The following values are all machine-learning estimates of the named functional's results, rather than calculations or measurements. Some random noise has been added.

Note on the Se_{Ge}–W_{Ge} pair in zinc-blende SiGe (F-43m, alloy with ordered site occupancy): pair binding energy for neutral defects (positive means attraction) with estimated DFT-HSE06 is 1.54 eV.
For Ag on Ge's site next to Pt on Ge's site in diamond-cubic Ge (Fd-3m), the estimated DFT-HSE06 pairing energy for neutral defects (positive = bound) is -0.4 eV.
The estimated DFT-HSE06 data give the binding energy (positive if they attract) (between neutral defects) for a Sn dopant on a Ge site complexed with Cr at an interstitial site in zinc-blende SiGe (ordered mixed crystal) as 0.16 eV.
Estimated binding energy E<sub>b</sub> (neutral pair from neutral constituents, energy released on pairing) for a pair made of Ga replacing Si and the Ag interstitial (Ga<sub>Si</sub>–Ag<sub>i</sub>) in zinc blende SiGe (ordered mixed crystal) (estimated DFT-HSE06): 1.22 eV.
According to estimated DFT-HSE06, the association energy (neutral defects, positive = bound) for the Li_{Ge}-F_{i} complex in zinc blende SiGe (compositionally ordered alloy) equals about 2.0 eV.
The short answer is that the estimated DFT-HSE06 binding energy (positive if they attract) (between neutral defects) for a defect pair of a single vacancy and a vanadium interstitial in germanium (Ge) is 3.28 eV.
Using estimated DFT-HSE06, we find that the complex binding energy (energy released on pairing) for neutral pair from neutral constituents for manganese at an interstitial site complexed with tin at a substitutional site in Ge is about 0.6 eV.
Estimated DFT-HSE06 puts the binding energy (neutral pair from neutral constituents, > 0 is attractive) for the Li<sub>Si</sub>-Sn<sub>Si</sub> associate in diamond cubic silicon at 0.91 eV.
At the estimated DFT-HSE06 level, the overall cluster binding energy (all species neutral, positive when more stable than the fully separated parts) for the vacancy-centred Te2BiV cluster in α-germanium is about 6.72 eV.
With exchange and correlation described by estimated DFT-HSE06, the pairing energy (energy cost of separating the pair) for neutral defects for Hf substituting for Si paired with Sr substituting for Si (Hf_Si–Sr_Si) in zincblende Si0.5Ge0.5 (ordered arrangement of the alloy atoms) is 1.2 eV.
If estimated DFT-HSE06 is used for Hf on Ge's site next to Nb on Si's site in zinc-blende SiGe (F-43m, an ordered alloy), the resulting binding energy E_b for neutral defects (positive if bound) is 2.23 eV.
According to estimated DFT-HSE06, the pairing energy (neutral defects, > 0 is attractive) for the Se–B complex (Se(Si)–B(i)) in zinc-blende Si0.5Ge0.5 (F-43m, ordered alloy structure) equals 0.88 eV.
Entry for Zn incorporated on the Ge sublattice next to Y incorporated on the Ge sublattice in zincblende Si0.5Ge0.5 (atomically ordered alloy): estimated DFT-HSE06 binding energy (positive if they attract) (between neutral defects) = 1.2 eV.
We report the estimated DFT-HSE06 Eb (neutral pair from neutral constituents, positive if bound) for the As–Pd complex (As_{Si}–Pd_{i}) in zinc-blende Si0.5Ge0.5 (ordered alloy structure) as 0.6 eV.
The binding energy (positive if they attract) (between neutral defects) for the S–Ru complex (S_i–Ru_i) in Si-I, according to estimated DFT-HSE06, is 1.0 eV.
Based on estimated DFT-HSE06, the trapping energy (energy released when the neutral cluster binds one more neutral interstitial) for the complex formed when one Mn atom in an interstitial position joins the Be4V cluster in diamond-cubic Ge (Fd-3m) is estimated at 2.1 eV.
